# Output of a DFT surrogate for possibly hypothetical materials (not calculations)

With ML-LDA, we obtain for Dy15Er10Mo6C9 in P-4m2 a bulk modulus of 85 GPa. With ML-r²SCAN, we obtain for Cs2K2B10O17 in C2/c a bulk modulus of 37.2 GPa. Calculations on Sr6Te5 in C2/m with ML-r2SCAN+rVV10 yield a bulk modulus of 30.6 GPa. With ML-r²SCAN, we obtain for Ni4FeGe3 in Cm a bulk modulus of 158 GPa. Calculations on Al2Mo3O12 in Ia-3d with ML-r2SCAN+U yield a bulk modulus of 66 GPa. Calculations on LaAg2Al5 in Immm with ML-r²SCAN yield a bulk modulus of 86 GPa. Calculations on Ba4SrYb2Bi4 in Aem2 with ML-r²SCAN yield a bulk modulus of 27.6 GPa. With ML-r²SCAN, we obtain for ZnGaTe2Rh2 in R-3m a bulk modulus of 80 GPa. With ML-r²SCAN, we obtain for NbPt6Al in P4/mmm a bulk modulus of 257 GPa. Calculations on Zr3PTe4O17F5 in P1 with ML-r²SCAN yield a bulk modulus of 31.0 GPa. Calculations on Zr4Ge4RuRh3 in Pmn21 with ML-r2SCAN+rVV10 yield a bulk modulus of 183 GPa. Calculations on LaFeCo4 in P-6m2 with ML-r²SCAN yield a bulk modulus of 125 GPa. With ML-r2SCAN+U, we obtain for Y2MoO6 in P42/mnm a bulk modulus of 169 GPa. With ML-r2SCAN+rVV10, we obtain for GaCr3S5 in P1 a bulk modulus of 53 GPa. With ML-r²SCAN, we obtain for NaMg6GaO8 in P4/mmm a bulk modulus of 162 GPa. Calculations on CdSe in I41/amd with ML-r2SCAN+rVV10 yield a bulk modulus of 48.7 GPa. Calculations on PbAsTe in Pnma with ML-r2SCAN+D4 yield a bulk modulus of 27.0 GPa. Calculations on Li2FeGe3 in Cmmm with ML-r²SCAN yield a bulk modulus of 60 GPa. With ML-r²SCAN, we obtain for HgCaI4 in P-4m2 a bulk modulus of 10.3 GPa. With ML-r²SCAN, we obtain for Te4Si in P-1 a bulk modulus of 13.2 GPa. Calculations on HoHf2Si in P-1 with ML-r²SCAN yield a bulk modulus of 99 GPa. With ML-r²SCAN, we obtain for Tl3SbTe in P-62m a bulk modulus of 22.5 GPa. Calculations on Sb4GaSnO2 in P-6m2 with ML-r²SCAN yield a bulk modulus of 41.5 GPa. Calculations on HfO(C2O4) in Pnna with ML-r²SCAN yield a bulk modulus of 71 GPa. With ML-r2SCAN+rVV10, we obtain for C12H10BrCsSb6 in P-1 a bulk modulus of 16.8 GPa. Calculations on Sc2In10GaTeS8 in Imm2 with ML-r²SCAN yield a bulk modulus of 33.6 GPa. With ML-r²SCAN, we obtain for Ni3AuH in Pm-3m a bulk modulus of 198 GPa. With ML-r²SCAN, we obtain for Y3InN4 in Pm-3m a bulk modulus of 167 GPa. Calculations on HgGeTe2S4 in P3121 with ML-r2SCAN+rVV10 yield a bulk modulus of 22.4 GPa. Calculations on Ca23PtHf4O32 in Cmmm with ML-r²SCAN yield a bulk modulus of 113 GPa. With ML-r2SCAN+rVV10, we obtain for α-Sr2P2O7 a bulk modulus of 72 GPa. With ML-r²SCAN, we obtain for BAlAs2O8 in P-1 a bulk modulus of 167 GPa.